Machine-learning estimates, not calculations

With ML-r²SCAN+rVV10, we obtain for P212121 BaSiO3(001) on I4/mcm TlInTe2(211) a work of separation W_sep of 0.41 J m-2. Calculations on rhombohedral LaAlO3(01-12) on top of orthorhombic SiS2(010) with ML-r²SCAN+rVV10 yield a work of separation W_sep of 0.32 J m-2.